Neural-network predictions for real and hypothetical materials.

With ML-r2SCAN+rVV10, we obtain for orthorhombic Gd₂ZnO₄(210) (space group No. 62) an ionisation energy of 5.53 eV. Calculations on orthorhombic Mg₂ZnTe₃(110) (space group No. 36) with ML-DFT (r2SCAN) yield an ionisation energy of 6.01 eV. With ML-r2SCAN+rVV10, we obtain for tetragonal ZrOSe(001) (space group No. 129) an ionisation energy of 6.48 eV. With ML-DFT (r2SCAN), we obtain for the (001) surface of K4SbNb3O8F8 (space group P2/c) an ionisation energy of 6.08 eV.